Machine-learning estimates for materials that may not exist (not first-principles results)

ML-r²SCAN gives BaCaDy4O8 [Pmc21] an ε∞ (r2SCAN) of 4.00.
ML-r²SCAN gives Bi₄As₄O₁₁S [P4/mbm] an electronic contribution to the dielectric constant of 5.65.
ML-HSE gives Ba₆Al₁₂O₂₃(O₂) [C2] an electronic contribution to the dielectric constant of 2.70.
ML-HSE gives BaVAsO₆ [P3̄1c] an electronic contribution to the dielectric constant of 4.03.
ML-HSE gives PbZnOI₂ [Pnma] an electronic contribution to the dielectric constant of 5.03.
ML-HSE predicts that Zn₃NiAs₄F₂₀ [P1̄] has an electronic contribution to the dielectric constant of 2.35.
ML-HSE gives B₂₂P₃SeS₃ [P3̄m1] an electronic contribution to the dielectric constant of 5.99.
ML-r2SCAN+U and PBEsol+U predicts that Sr3Mn2Si3O12 [I41/a] has an electronic contribution to the dielectric constant of 3.91.
ML-r²SCAN gives ordered Mg₀.₇₅Cd₀.₂₅Te [P4̄3m] an ε∞ (r2SCAN) of 5.49.
ML-r²SCAN gives Cu₂ZnZrO₄ [P2/m] an ε∞ (r2SCAN) of 5.57.
ML-HSE gives CsK4NaIn2As4 [Ibam] an electronic contribution to the dielectric constant of 6.36.
ML-HSE predicts that Rb₃B₆H₁₂Te₄Br [P6₃mc] has an electronic contribution to the dielectric constant of 3.29.
ML-r²SCAN predicts that KMgB₃S₆ [P1̄] has an electronic contribution to the dielectric constant of 3.72.
ML-r²SCAN gives Sc₂ZrF₁₁ [Ibam] an ε∞ (r2SCAN) of 2.95.
ML-PBE0 predicts that Al₂TiO₅ [Cmcm] has an electronic contribution to the dielectric constant of 3.62.
ML-HSE predicts that MgCdSe2 [R3] has an electronic contribution to the dielectric constant of 4.98.